Calculated results with some random noise added

Within approximate HSE06, the 1NN complex of the Zn-on-Ga substitution with a vacant Ga site in zinc-blende GaAs (remark: Zn_Ga–v_Ga(0) can rearrange into a lower defect; the host may rearrange around Zn_Ga–v_Ga(0); Zn_Ga–v_Ga can rearrange into a lower defect; v_Ga can rearrange into a lower defect) is found to have a stabilization energy of the pair in Zn_Ga(-1) + v_Ga(0) + h⁺ → Zn_Ga–v_Ga(0) of 0.62 eV. The O monovacancy with substitutional N on the O site as its nearest neighbour in alpha-Al2O3 was studied in approximate HSE06, where its position of the +2/+1 level above the VBM equals 1.95 eV. Within approximate HSE06, Al on Ga's site next to a vacancy of Ga in wurtzite GaN is found to have a -1/-2 charge-state transition energy above the VBM of 1.86 eV. Sn on Si moving with a neighbouring V_Si, q = -1 in SiC [F-43m] (3C, unpaired electrons: 1) was studied in approximate r2SCAN (remark: The final single points moved r2SCAN's barrier by -0.13 eV, so it depends on the k-points, or on which electronic state a run finds; At the lowest form or the saddle a carrier is only weakly bound, and spreads over much of the supercell), where its migration energy (in all three dimensions) equals 4.7 eV. Within approximate HSE06, substitutional N on the O site in the first coordination shell of interstitial H in baddeleyite-type HfO2 is found to have a complex binding energy for total charge -2 of 0.29 eV. The 1NN complex of substitutional F on the O site with Sc on the Zr sublattice in monoclinic ZrO2 [P21/c] was studied in approximate HSE06, where its fixed-charge binding energy for F_O(+1) + Sc_Zr(0) → F_O–Sc_Zr(+1) equals 0.14 eV. Within approximate HSE06, a complex of a B atom occupying a Ge site and a Si vacancy in zinc-blende SiGe (an ordered alloy) is found to have a binding energy for B_Ge(-1) + v_Si(+1) + h⁺ → B_Ge–v_Si(+1) of 0.79 eV. Within approximate HSE06, N replacing an O atom in monoclinic Ga2O3 is found to have a +2/+1 ionization level above the VBM of 1.07 eV.